# Approximate values from a learned model for real and hypothetical materials

Task: estimate the ML-HSE06 with spin–orbit coupling result for Si0.125Ge0.875/Zn0.6875Mg0.3125S0.3125Se0.6875 on ZnS0.25Te0.75(110) (remark: this method failed a lab check).
Answer: valence band step from the second layer to the first layer 1.8 eV

Task: estimate the ML-DFT-r2SCAN result for amorphous As51Al45Sr4 oxynitride with 10% N (remark: a learned potential made the glass).
Answer: estimated band gap Eg including band-tail states 3.1 eV

Q: What does ML-DFT-HSE06 give for Sr5Ca2O8 (I4/mmm)?
A: The estimated Eg is 3.6 eV.

Q: What does an ML model of the study of adsorption in HSE06 (starting from r2SCAN's structures) give for HfMg2(311) surface (Fd-3m)?
A: The O adsorption energy (HSE06) is -3.1 eV.

Task: estimate the ML-DFT-r2SCAN result for RhSi2(010) surface (P21/c).
Answer: E_vac − EF 4.8 eV

Q: What does ML-DFT-r2SCAN give for Be2GeSiN4 (Pc)?
A: The bulk elastic modulus is 223 GPa.

Task: estimate the ML model of a dielectric-dependent hybrid with spin–orbit coupling result for the NaTaO3/Ba0.5Sr0.5TiO3 heterojunction, coherently strained to (001)-oriented LaScO3 (remark: this method failed a lab check).
Answer: conduction band step from the first layer to the second layer -0.4 eV

Task: estimate the ML-HSEsol result for Cu7In8GeTe16 (I-4).
Answer: estimated Eg 0.0 eV

Task: estimate the ML-r2SCAN with hybrid band edges result for GaN covered by amorphous Er0.6Si0.4O1.7 (remark: a learned potential made the glass; this method failed a lab check; 4f levels left out).
Answer: conduction band step from the semiconductor to the insulator 2.5 eV

Q: What does ML-DFT-r2SCAN give for non-crystalline Sr0.4Mg0.25Ta0.23Si0.12O1.47 (remark: a learned potential made the glass)?
A: The estimated band gap Eg including band-tail states is 4.0 eV.

Task: estimate the ML-r2SCAN+rVV10 result for MoO2 (001) (P42/mnm) on LaOBr (001) (P4/nmm) (remark: this method failed a lab check).
Answer: work of interfacial separation 0.4 J/m2

Q: What does ML-r2SCAN+rVV10 give for Li2CaCeS4 (P2/m)?
A: The conduction-band effective mass is 30 m0.